# Output of a DFT surrogate for real and hypothetical materials (not calculations)

Within ML-r2SCAN, a TiSi$_{2}$/GaN(10$\bar{1}$0) stack is found to have an interfacial energy γ of 1.19 J m⁻².

Within ML-HSE06, Br on Se's site in Sr2GaAlSe5 in Cmc21 (remark: further charges may be stable) is found to have a (1+/0) donor level above the valence band of 2.25 eV.

Within ML-r2SCAN, Ni$_{57}$Sc$_{43}$ glass (at.%) (remark: a learned potential made the glass) is found to have a density (d) of 5.83 g/cm^3.

Within ML-r2SCAN, Ta$_{2}$O$_{5}$–Na$_{2}$O–P$_{2}$O$_{5}$ glass (69 mol% Ta$_{2}$O$_{5}$, 21 mol% Na$_{2}$O, 10 mol% P$_{2}$O$_{5}$) (remark: a learned potential made the glass) is found to have a low-frequency dielectric constant of 15.0.

Si$_{14}$Sb$_{3}$Te$_{4}$Se$_{79}$ glass (at.%) was studied in ML-HSE06 (remark: a learned potential made the glass), where its estimated energy gap excluding band tails equals 2.20 eV.

The (0001) face of trigonal Ti$_{2}$Ge$_{2}$N$_{5}$ in P$\bar{3}$m1 was studied in ML-RPBE, where its DFT (RPBE) adsorption energy for H* equals 0.28 eV.

orthorhombic Sn$_{3}$ZrO$_{8}$ in Immm was studied in ML-r2SCAN, where its r2SCAN-BTE orientationally averaged lattice thermal conductivity at 300 K in the isotopically pure limit equals 29.1 W/(m K).

Within ML-r2SCAN, a Mo$_{3}$Ga/GaSb(100) stack is found to have an interfacial energy γ of 1.45 J m⁻².

BaPdAs in P213 was studied in ML-r2SCAN, where its ω$_{p}$ equals 1.60 eV.

Within ML-r²SCAN+rVV10, Ir(001) on W-ended W2B(001) (CuAl2 structure) (remark: this method failed a lab check) is found to have an ideal work of separation of 6.59 J m⁻².

β-Al1.25In0.25Ga0.5O3/β-Al0.75In0.5Ga0.75O3 on β-Al0.25Ga1.75O3(010) was studied in an ML model of a dielectric-dependent hybrid + spin-orbit coupling (remark: this method failed a lab check), where its conduction band step from β-Al$_{1.25}$In$_{0.25}$Ga$_{0.5}$O$_{3}$ to β-Al$_{0.75}$In$_{0.5}$Ga$_{0.75}$O$_{3}$ equals -0.83 eV.

Within ML-r²SCAN+rVV10, R-3 CrGeTe3(0001) on P42/mnm TiO2(100), fit 2 (remark: this method failed a lab check) is found to have an ideal work of separation of 0.24 J m⁻².

Within ML-r²SCAN+rVV10, Ta$_{21}$Ge$_{58}$Se$_{21}$ glass (at.%) (remark: a learned potential made the glass) is found to have a modulus of elasticity of 74 GPa.

GeAsSe(001) (Pnna) on top of LiZnN(110) (F$\bar{4}$3m) was studied in ML-r²SCAN+rVV10 (remark: this method failed a lab check), where its ideal work of separation equals 0.54 J m⁻².

Within ML-r²SCAN+rVV10, a film of La(111) on polar orthorhombic hafnia-type ZrO$_{2}$(110) (remark: this method failed a lab check) is found to have an ideal work of separation of 1.89 J m⁻².

Within ML-r²SCAN with HSE06 band edges, Ge on Al's site in CuAlBPN4 in I-4 (remark: further charges may be stable) is found to have a (1+/0) donor level above the valence band of 3.21 eV.